Surrogate-model predictions for real and hypothetical materials (not calculations)

We ran ML-r2SCAN+rVV10 with HSE06 band edges on an osmium(0001) contact to single-layer bismuth oxybromide (remark: this method failed a lab check) and found that its φBn is -0.4 eV.
We ran ML-r2SCAN+rVV10 with HSE06 band edges on a palladium(111) contact to single-layer bismuth telluride (remark: this method failed a lab check) and found that its φBn is -0.4 eV.
When monolayer InSe on NbC(100) is calculated with ML-r2SCAN+rVV10 with HSE06 band edges (remark: this method failed a lab check), the φBn is 0.0 eV.
We ran ML-r2SCAN+rVV10 with HSE06 band edges on a titanium nitride (110) contact to single-layer MoSSe (S side down) (remark: this method failed a lab check) and found that its φBn is 0.3 eV.